According to ML-DFT (r2SCAN), a Mg₃Ni electrode on HfO₂ (remark: a learned potential made the glass; this method failed a lab check) has a gate electrode EWF of 3.3 eV. At the ML-DFT (r2SCAN) level, crystalline MoRu on amorphous SiO2 (remark: a learned potential made the glass; this method failed a lab check) shows a gate electrode EWF of 4.3 eV.